ML estimates for known or invented materials

Crystal, Symmetry, Theory, Ratio of absorption cross-section to particle volume for a small sphere suspended in water at wavelengths of 700 to 1350 nm [μm²/μm³]
NiCoPd, P-3m1, ML-r²SCAN, 2.93
TaIr6Ga5, Cmmm, ML-r²SCAN, 5.22
Be2S6Cu, Fmmm, ML-r²SCAN, 14.3
ordered Ba2.5Sr2.5In, R-3m, ML-r²SCAN, 8.35
Sc2Ba6Hf3, P-62m, ML-r²SCAN, 6.42
SrScAu2Rh2, P-3m1, ML-r²SCAN, 5.25
BaZr2As2Mg, P21/m, ML-r²SCAN, 7.05
Fe3CuMg4, P4/mmm, ML-r²SCAN, 4.70
La2Pt6Ga, C2/m, ML-r²SCAN, 4.54
ordered Mo1.5W1.5Sn, R32, ML-r²SCAN, 3.85
La8Sn3Te4Sb, R-3m, ML-r²SCAN+rVV10, 5.80
Sc21Zn6Bi3As4, R-3m, ML-r²SCAN, 6.06